Machine-learning estimates:

Calculations on CaTi6Si2 (space group P4/mmm) with ML-r²SCAN yield a maximum plasma frequency of 2.65 eV.
Calculations on Y8RhAu2 (space group C2/m) with ML-r²SCAN yield a maximum plasma frequency of 2.20 eV.